About these data: all values are estimated by a machine-learned model of the named method and are neither calculated nor measured. Some random noise has been added.

What does estimated HSE06 give for the pair binding energy (energy of the isolated neutral defects minus that of the neutral pair) of the 1NN complex of an empty O lattice site with Cr substituting for Ge in quartz-type GeO2? 1.6 eV.
With estimated HSE06, the binding energy (separated minus paired, all defects neutral) for the nearest-neighbour pair of H occupying one O site and the Mn_La substitutional defect in La2O3 (P-3m1) is about 0.5 eV.
Evaluating the pair binding energy for substitutional Sr on the Te site next to one Mn atom adsorbed on the sheet in monolayer MoTe2 (remark: all defects neutral) with estimated HSE06 gives 1.4 eV.
When the 1NN complex of a single Sb atom replacing O with the O interstitial in bixbyite Sc2O3 is treated with estimated HSE06, the binding energy (neutral pair relative to its separate neutral parts, positive if bound) is 3.2 eV.
The short answer is that the estimated HSE06 pair binding energy (energy of the isolated neutral defects minus that of the neutral pair) for a pair of adjacent defects in anatase TiO2 comprising a vacancy on the Ti sublattice and the Cl_i defect is about 4.0 eV.
The entry for the nearest-neighbour configuration of the Ru adatom and one N atom adsorbed on the sheet in monolayer MoS2 records the estimated HSE06 pair stabilization energy (energy saved by combining two neutral defects into a neutral complex) as about 3.3 eV.
The pair binding energy obtained with estimated HSE06 for the first-neighbour pair formed by a single La atom replacing Ga and substitutional Te on the O site in β-Ga2O3 (remark: all defects neutral) is about -0.69 eV.
If you need the pairing energy (isolated neutral defects minus neutral pair, positive if bound) for the first-neighbour pair formed by Be substituting for W and the W vacancy in WSe2 (P63/mmc), estimated HSE06 gives 0.95 eV.
When one Si atom in place of a host Te atom paired with one Pt atom in an interstitial position at nearest-neighbour distance in CdTe (F-43m) is treated with estimated HSE06, the defect binding energy (pair and separate parts all uncharged, positive means bound) is 2.1 eV.
Going by estimated HSE06, the defect-pair binding energy for the 1NN complex of an extra vanadium atom on the monolayer with an extra Zr atom on the monolayer in monolayer MoSe2 (remark: all defects neutral) should be 2.14 eV.
When an empty O lattice site in the first coordination shell of one C atom in place of a host Sn atom in SnO (P4/nmm) is treated with estimated HSE06, the pair dissociation energy (energy needed to split the neutral pair into isolated neutral defects) is 0.7 eV.
The pair binding energy (neutral charge states, negative if unbound) that estimated HSE06 assigns to the Sr_Al substitutional defect adjacent to the H_O substitutional defect in Al2O3 (R-3c) is 1.9 eV.
Going by estimated HSE06, the binding energy (energy released when two neutral defects form a neutral pair) for the nearest-neighbour pair of Ga occupying one Sn site and Pd on the Sn sublattice in SnO2 (P42/mnm) should be 0.6 eV.
The estimated HSE06 data give the binding energy (energy released when two neutral defects form a neutral pair) for the 1NN complex of the S_i defect with P occupying one O site in rutile GeO2 as 1.4 eV.
